All results below come from a machine-learned surrogate that estimates what the named method would give; none is a calculation or measurement. Some random noise has been added.

In the case of In occupying one Si site placed at the ZrC-on-Si(110) interface (remark: an idealized interface), the bulk-to-interface transfer energy (dopant energy at the best interface site minus that in the semiconductor) from ML-estimated r2SCAN is -1.04 eV.
Note on Be at a site normally held by Ge and one Be atom in place of a host Si atom in adjacent positions in the SiGe, ordered as zinc blende (the real alloy is random) lattice: pair dissociation energy (energy needed to split the neutral pair into isolated neutral defects) with ML-estimated HSE06 is 0.6 eV.
The ML-estimated HSE06 number for the stepwise interstitial binding energy of Zr at an interstitial site bound to the vacancy-dopant cluster BiV in silicon (remark: all defects neutral) is 2.66 eV.
We consider Mo substituting for Hf directly beside Cd at a site normally held by Hf in polar orthorhombic HfO2, for which the ML-estimated HSE06 complex binding energy (sum of the two neutral formation energies minus that of the neutral pair) is 1.94 eV.
Estimated complex binding energy (sum of the two neutral formation energies minus that of the neutral pair) for substitutional N on the Si site paired with the Zr_i defect at nearest-neighbour distance in SiGe (F-43m) (ML-estimated HSE06): 2.3 eV.
Q: What is the ML-estimated HSE06 pair binding energy (energy of the isolated neutral defects minus that of the neutral pair) for a single Ru atom replacing Ge as a nearest neighbour of the Co interstitial in germanium? A: 0.8 eV.
With the ML-estimated HSE06 functional, the trap binding energy (last interstitial only, all species neutral, positive if trapped) for one Mo atom in an interstitial position bound to the vacancy-dopant cluster P4V in germanium works out to 3.6 eV.
